ML estimates for possibly hypothetical materials (not calculations):

Calculations on MnRh2Se4 (C2/m) with ML-HSE yield a mh of 0.86 m_0. Calculations on KLaMnBr6 (C2/c) with ML-r²SCAN+U+rVV10 yield a mh of 10.6 m_0. With ML-r²SCAN+rVV10, we obtain for La6YBiO12 (C2/m) a mh of 3.8 m_0. With ML-r²SCAN+rVV10, we obtain for Fr4CsTlSn4Br14 (C2/c) a mh of 0.286 m_0. With ML-r²SCAN, we obtain for CaPtSeO6 (P-31c) a mh of 5.0 m_0. Calculations on Ba5P3H (P63/mcm) with ML-r²SCAN+rVV10 yield a mh of 0.34 m_0. With ML-r²SCAN, we obtain for Bi2SO6 (Cmc21) a mh of 2.17 m_0. Calculations on wattersite (Hg5CrO6) with ML-r²SCAN+U yield a mh of 1.40 m_0. With ML-r²SCAN+rVV10, we obtain for Tl2ZnBr4 (P-1) a mh of 1.49 m_0. Calculations on BaCu2GeSeS3 (P1) with ML-r²SCAN+rVV10, averaged at 300 K yield an average hole effective mass of 0.93 m_0. Calculations on C10H10N8Co (P-1) with ML-r²SCAN+rVV10 yield a mh of 14.2 m_0. Calculations on RaIn2B4ClO12 (P2/c) with ML-r²SCAN yield a mh of 7.7 m_0.